Compound & Space group & Functional & Imaginary part of the interband dielectric function at 0.5 eV \\
\hline
ZrV$_{2}$N$_{3}$ & Immm, orthorhombic & ML-DFT (r2SCAN) & 44 \\